Estimated by a model fitted to DFT

Calculations on the hexagonal Pd<sub>2</sub>Ge(10-10)/monoclinic TaON(111) interface with estimated r2SCAN+rVV10 (remark: this method failed a lab check: work of separation) yield a work of separation (WoS) of 1.56 J/m2. Calculations on Fm-3m Ag(100) on P6/mmm TiB2(10-11) with estimated r2SCAN+rVV10 yield a work of separation (WoS) of 2.29 J/m2. Calculations on the tetragonal CuAl<sub>2</sub>(101)/orthorhombic Ag<sub>3</sub>Sn(001) interface with estimated r2SCAN+rVV10 yield a work of separation (WoS) of 1.91 J/m2. Calculations on the cubic LaRu<sub>2</sub>(111)/AlB2-type ThNi<sub>2</sub>(10-11) interface with estimated r2SCAN+rVV10 yield a work of separation (WoS) of 2.75 J/m2. With estimated r2SCAN+rVV10, we obtain for the γ′-Cu<sub>3</sub>Al(100)/rhombohedral TlSbTe<sub>2</sub>(0001) interface (remark: this method failed a lab check: work of separation) a work of separation (WoS) of 0.61 J/m2. With estimated r2SCAN+rVV10, we obtain for C-terminated Ti<sub>3</sub>AlC(001) (antiperovskite type) with a Sr(111) overlayer (remark: this method has passed no lab check, and failed one on pairs that react) an interfacial cleavage energy of 1.44 J/m2. With estimated r2SCAN+rVV10, we obtain for the tetragonal ZrS(001)/Cu3Au-type PaIr<sub>3</sub>(100) interface a work of separation (WoS) of 2.39 J/m2. With estimated r2SCAN+rVV10, we obtain for the cubic HfN(100)/cubic Lu<sub>2</sub>Ti<sub>2</sub>O<sub>7</sub>(100) interface (remark: this method failed a lab check: work of separation) a work of separation (WoS) of 1.81 J/m2. With estimated r2SCAN+rVV10, we obtain for Fm-3m ThGe(100) on Pnma ThS2(001) (remark: this method failed a lab check: work of separation) a work of separation (WoS) of 1.18 J/m2. Calculations on the rock-salt LaBi(100)/fcc Au(111) interface with estimated r2SCAN+rVV10 yield a work of separation (WoS) of 1.55 J/m2. With estimated r2SCAN+rVV10, we obtain for Fd-3m ZrMo2(110) on Fm-3m HfB12(100) a work of separation (WoS) of 5.22 J/m2. With estimated r2SCAN+rVV10, we obtain for the orthorhombic PbBr<sub>2</sub>(001)/cubic Na<sub>2</sub>S(111) interface a work of separation (WoS) of 0.47 J/m2. With estimated r2SCAN+rVV10, we obtain for P-3m1 MgCl2(0001) on P-3m1 CaZn2As2(0001) a work of separation (WoS) of 0.21 J/m2. Calculations on the hexagonal Ti<sub>5</sub>Si<sub>3</sub>(0001)/bcc Mo(110) interface with estimated r2SCAN+rVV10 yield a work of separation (WoS) of 4.35 J/m2. Calculations on the L12 NbIr<sub>3</sub>(111)/hexagonal Sr(0001) interface with estimated r2SCAN+rVV10 yield a work of separation (WoS) of 2.57 J/m2. Calculations on R-3m PdCoO2(0001) on Pm-3m ZrIr3(111) with estimated r2SCAN+rVV10 yield a work of separation (WoS) of 5.45 J/m2. With estimated r2SCAN+rVV10, we obtain for the cubic ScPt<sub>3</sub>(111)/rhombohedral Cs<sub>2</sub>O(0001) interface (remark: this method failed a lab check: work of separation) a work of separation (WoS) of 0.71 J/m2. With estimated r2SCAN+rVV10, we obtain for P42/mnm IrO2(110) on Pm-3m CoGa(111) a work of separation (WoS) of 3.03 J/m2. Calculations on Fd-3m LaNi2(110) on R-3 ZnTiO3(10-14) with estimated r2SCAN+rVV10 (remark: this method failed a lab check: work of separation) yield a work of separation (WoS) of 2.11 J/m2. Calculations on the bcc Mo(110)/tetragonal Ti<sub>4</sub>O<sub>5</sub>(001) interface with estimated r2SCAN+rVV10 yield a work of separation (WoS) of 2.91 J/m2. With estimated r2SCAN+rVV10, we obtain for the η′-Cu<sub>6</sub>Sn<sub>5</sub>(001)/SiC(110) [F-43m] interface (remark: this method failed a lab check: work of separation) a work of separation (WoS) of 2.14 J/m2. Calculations on TaN-terminated TaN(10−11) (tungsten carbide structure) with a Fe(110) overlayer with estimated r2SCAN+rVV10 (remark: this method has passed no lab check, and failed one on pairs that react) yield an interfacial cleavage energy of 4.15 J/m2. Calculations on the hexagonal TaB<sub>2</sub>(10-11)/hexagonal Mg(10-10) interface with estimated r2SCAN+rVV10 yield a work of separation (WoS) of 1.83 J/m2. With estimated r2SCAN+rVV10, we obtain for the hexagonal BaAg<sub>5</sub>(10-10)/cubic KCl(100) interface (remark: this method failed a lab check: work of separation) a work of separation (WoS) of 0.39 J/m2.